Estimates, from a fitted model

For each compound: ML-estimated band gap energy [eV]; ML-estimated volume per atom [Å³/atom]; ML-estimated Debye temperature [K]; ML-estimated highest optical phonon frequency [cm⁻¹]; ML-estimated thermal conductivity [W/(m K)]
Ca₂CuO₆W: 2.31 11.61 425 866 2.50
EuTbCuSe₂.₇₆O₀.₂₄: 1.69 23.3 223 252 1.17
Ba₃Ge₆S₁₂N₂ [P3̄]: 3.03 24.1 255 687 1.10
Na5.52Li0.48P2H2O9: 6.34 11.31 472 2097 1.47
CdBBrO2: 4.19 15.28 270 1344 2.77
GaGdZnTeSe₃ [P1]: 2.05 26.3 214 260 1.12
LaK₆P₂NO₁₁: 4.75 16.58 330 1236 0.97
Ce₂SrSe₅: 1.27 27.0 231 202 1.20
Co₂BaO₂ [Pnma]: 1.16 15.39 315 539 2.68
Hg₀.₆Cd₁.₄P₃I: 1.70 24.2 204 402 1.12
Tm₂Cu₀.₉₇Co₀.₀₃Te₂S₂O₁₄: 3.21 13.19 348 1215 2.13
Sb₇.₉₂As₀.₀₈S₉: 1.43 25.3 207 312 1.11
Ca0.68Ba0.32HfO3: 5.78 13.50 498 808 3.37
Lu₀.₇₉Gd₀.₂₁VO₄: 3.67 13.16 399 901 6.6
Mg₃Sb₁.₉₈Te₀.₀₂: 0.85 26.3 227 249 1.59
Tl0.025GeCu0.475S4Pb1.75: 1.58 23.7 204 433 0.59